Estimates, from a fitted model

ML-estimated bulk modulus K [gigapascals]
LiTiSi2Ru6 is 233
NbAu5 is 171
ZrTa2Se7 is 39.0
Na(SnSb3)4 is 40.1
HoPRh is 144
Nb0.4W0.6 is 254
CdN2 is 67
Fe0.93S0.04O0.96 is 156